Estimates for ideal, clean interfaces

estimated r²SCAN+rVV10 predicts that a film of hexagonal Cd (0001) on orthorhombic Gd₃NbO₇ (111) (remark: this method failed a lab check: work of separation) has a separation work of 0.64 J m⁻².
estimated r²SCAN+rVV10 predicts that a film of TaN (101̄0) [P6̄m2] on hexagonal WN (0001) has a separation work of 3.71 J m⁻².
estimated r²SCAN+rVV10 predicts that a film of hexagonal Hf₂S (101̄0) on body-centered cubic V (100) has a separation work of 3.2 J m⁻².
estimated r²SCAN+rVV10 gives a film of cubic ZrRh₃ (111) on cubic BP (110) (remark: this method failed a lab check: work of separation) a separation work of 3.42 J m⁻².
estimated r²SCAN+rVV10 gives Pm-3n Nb3Sn(100) on Pnnm CrB4(101) a separation work of 4.07 J m⁻².
estimated r²SCAN+rVV10 predicts that a film of cubic GaAs (100) on hexagonal KSnAs (101̄0) has a separation work of 0.65 J m⁻².
estimated r²SCAN+rVV10 predicts that Na(110) on In2O3(11−20) (corundum structure) (remark: this method failed a lab check: a work of adhesion's change between two substrates) has an ideal work of separation (W_sep) of 1.49 J m⁻².
estimated r²SCAN+rVV10 predicts that the Hf-terminated orthorhombic perovskite-type SrHfO₃ (101)/Al (111) interface (remark: this method failed a lab check: a work of adhesion's change between two substrates) has an ideal work of separation (W_sep) of 1.31 J m⁻².
estimated r²SCAN+rVV10 gives a film of hexagonal CdSe (112̄0) on rhombohedral TlBiTe₂ (0001) a separation work of 0.33 J m⁻².
estimated r²SCAN+rVV10 predicts that a film of cubic CsPbBr₃ (110) on tetragonal CuGaS₂ (101) has a separation work of 0.48 J m⁻².
estimated r²SCAN+rVV10 predicts that C2/m Hf2Te(001) on Pnnm Bi2O2S(021) (remark: this method failed a lab check: work of separation) has a separation work of 0.91 J m⁻².
estimated r²SCAN+rVV10 predicts that a film of hexagonal Pt₂Si₃ (101̄0) on cubic LaCd (100) has a separation work of 3.07 J m⁻².
estimated r²SCAN+rVV10 gives a film of tetragonal Ba₄Sb₂O (101) on rhombohedral RbSmS₂ (101̄4) a separation work of 0.62 J m⁻².
estimated r²SCAN+rVV10 predicts that a film of face-centered cubic Au (111) on M'-type GdTaO₄ (010) (remark: this method failed a lab check: work of separation) has a separation work of 0.55 J m⁻².
estimated r²SCAN+rVV10 predicts that P63/mmc Ru(0001) on Pm-3m PaIr3(100) has a separation work of 4.93 J m⁻².
estimated r²SCAN+rVV10 predicts that a film of hexagonal Pm (0001) on 1T-PtTe₂ (0001) has a separation work of 2.05 J m⁻².
estimated r²SCAN+rVV10 gives a film of tetragonal BiOBr (001) on trigonal CaZn₂P₂ (101̄1) a separation work of 0.39 J m⁻².
estimated r²SCAN+rVV10 predicts that Pnma PtGe(011) on Im-3m Na(100) has a separation work of 1.57 J m⁻².
estimated r²SCAN+rVV10 gives I4/mmm NbPd3(101) on R-3 ZnSnF6(01-12) (remark: this method failed a lab check: work of separation) a separation work of 2.12 J m⁻².
estimated r²SCAN+rVV10 predicts that a film of cubic Ca (100) on α-Ga (111) has a separation work of 2.12 J m⁻².
estimated r²SCAN+rVV10 predicts that the Ti-terminated orthorhombic perovskite-type CaTiO₃ (010)/Al (001) interface (remark: this method failed a lab check: a work of adhesion's change between two substrates) has an ideal work of separation (W_sep) of 1.31 J m⁻².
estimated r²SCAN+rVV10 predicts that a film of tetragonal Ir₃Si (001) on orthorhombic CdP₂ (100) (remark: this method failed a lab check: work of separation) has a separation work of 2.65 J m⁻².
estimated r²SCAN+rVV10 predicts that a film of rhombohedral perovskite PrAlO₃ (112̄0) on monoclinic ZrS₃ (001) has a separation work of 0.53 J m⁻².
estimated r²SCAN+rVV10 gives Fm-3m PbTe(111) on F-43m ZnS(111)A a separation work of 0.45 J m⁻².
estimated r²SCAN+rVV10 predicts that a film of NaCl-type KH (100) on cubic BAs (110) has a separation work of 0.38 J m⁻².
estimated r²SCAN+rVV10 predicts that a film of hexagonal PtSn (101̄0) on δ-TaNi₃ (010) has a separation work of 3.23 J m⁻².
estimated r²SCAN+rVV10 predicts that Pd(111) on YOF(0001) (rhombohedral oxyfluoride structure) (remark: this method failed a lab check: a work of adhesion's change between two substrates) has an ideal work of separation (W_sep) of 0.62 J m⁻².
estimated r²SCAN+rVV10 predicts that a film of fcc Cu (100) on tetragonal Nb₅Si₃ (100) has a separation work of 3.64 J m⁻².
estimated r²SCAN+rVV10 gives a film of cubic ZrB₁₂ (111) on B3 AlSb (110) (remark: this method failed a lab check: work of separation) a separation work of 1.77 J m⁻².
estimated r²SCAN+rVV10 gives a film of orthorhombic LaRh (010) on cubic TaIr₃ (100) a separation work of 3.32 J m⁻².
estimated r²SCAN+rVV10 gives a film of tetragonal Nb₃B₂ (100) on orthorhombic NiSi (011) a separation work of 4.41 J m⁻².
estimated r²SCAN+rVV10 predicts that a film of zircon-type ZrSiO₄ (110) on cubic KCl (100) has a separation work of 0.39 J m⁻².